Surrogate-model predictions

Calculations on magnesium replacing a hafnium atom paired with a potassium atom at an interstitial site in baddeleyite-type HfO2 with ML-HSE06 yield a neutral binding energy of 4.9 eV.
With ML-predicted HSE06, we obtain for Na in place of one Al atom paired with substitutional P on the O sublattice in θ-Al2O3 a binding energy of the pair in charge state +1 of 4.47 eV.
Calculations on Te on O's site next to a vacancy of O in alpha-quartz SiO2 with ML-predicted HSE06 yield a binding energy (positive if they attract) (Te_O(0) + v_O(+2) → Te_O–v_O(+2)) of 1.9 eV.
With ML-predicted HSE06, we obtain for Ge on Ga's site next to interstitial O in wurtzite GaN an equilibrium binding energy at mid-gap of 0.06 eV.
With ML-estimated r2SCAN, we obtain for interstitially diffusing Sn, q = +4 in tetragonal ZrO2 a diffusion barrier of 2.61 eV.
With ML-predicted HSE06, we obtain for Sc on Al's site next to interstitial C in wurtzite AlN a binding energy at E_F = mid-gap of 0.54 eV.
With ML-predicted HSE06, we obtain for a Ga_C substitution paired with a Si atom occupying a C site in 4H-SiC an equilibrium binding energy at the valence band's top of 0.81 eV.